ZrTi$_4$Sn$_3$O$_{16}$ (#7)
functional: ML-PBE0
electronic permittivity: 4.74

CuInSb$_2$S$_5$ (#36)
functional: ML-r²SCAN and r²SCAN+rVV10
electronic permittivity: 10.7